Throughout this document, values are a machine-learned model's estimates of what the named functional would produce, not calculations or measurements. Some random noise has been added.

This section concerns the Ag(111)/Si-terminated A15-structured V3Si(111) stack with 11.5 S atoms per square nanometre between the layers (remark: this method has passed no lab check, and failed one on pairs that react), whose interfacial work of separation in estimated r2SCAN+rVV10 is about 1.0 J m⁻².
The work of separation (relaxed separated slabs minus the joined interface, per unit area, with the impurity on its preferred side) that estimated r2SCAN+rVV10 assigns to Cr(110) deposited over an amount of Cr equivalent to 0.33 ML on scheelite-structured PbWO4(101) (remark: this method failed a lab check: a work of adhesion's change between two substrates) is about 1.73 J m⁻².
Within the estimated r²SCAN approximation, the relaxed separation energy per unit area for NiAl(110)/B-terminated aluminium diboride-structured YB2(0001) with O at an areal density of 3.2 nm^-2 between film and substrate (remark: not checked against measurements) takes the value 3.06 J m⁻².
The value we adopt for the estimated r2SCAN+rVV10 work of separation after relaxation of the NiAl(110)-on-B-terminated aluminium diboride-structured ZrB2(0001) interface carrying S at a coverage of 1/2 ML (remark: this method has passed no lab check, and failed one on pairs that react) is 1.09 J m⁻².
For TiN(001) on Al2O3(0001) (corundum type) with H at a dose of 4.1e14 cm^-2 between them (remark: not checked against measurements), we find the estimated r²SCAN work of separation to be about 0.02 J m⁻².
The value we adopt for the estimated r2SCAN+rVV10 relaxed separation work of the Sb(0001)-on-tugarinovite-structured WO2(111) interface carrying 3.6e14 atoms/cm² of H (remark: this method has passed no lab check, and failed one on pairs that react) is about 0.6 J m⁻².
The estimated r2SCAN+rVV10 prediction for the relaxed work of separation (impurity left on the energetically preferred surface) of Sr(111) on N-terminated ε-Fe2N-structured Ta2N(-12-11) with 10.8 atoms of F per square nanometre where the two meet (remark: this method has passed no lab check, and failed one on pairs that react) is 1.3 J m⁻².
Estimated r2SCAN+rVV10 predicts the work of separation for the Sc(0001)/ζ-Fe2N-structured W2C(111) boundary decorated with H at 3.4 atoms per nm² (remark: this method has passed no lab check, and failed one on pairs that react) to be 3.9 J m⁻².
The table lists the estimated r2SCAN+rVV10 relaxed adhesion energy (work per area to split the interface, minimized over which surface keeps the impurity) for the Ni(111)/ilmenite-structured ZnTiO3(0001) interface with Cr at a dose of 4.5e14 cm^-2 (remark: this method failed a lab check: a work of adhesion's change between two substrates) as about 2.6 J m⁻².
For Pd(001)/rutile-structured IrO2(110) with an amount of N equivalent to 0.54 ML between film and substrate (remark: this method has passed no lab check, and failed one on pairs that react), the estimated r2SCAN+rVV10 relaxed separation work (lower of the values for leaving the impurity on the film or on the substrate) is 2.2 J m⁻².
With exchange and correlation described by estimated r2SCAN+rVV10, the relaxed separation work for SrO-terminated cubic perovskite-structured SrTiO3(001) covered first with 6.6 atoms/nm² of S and then with Nb(110) (remark: this method failed a lab check: a work of adhesion's change between two substrates) is about 0.7 J m⁻².
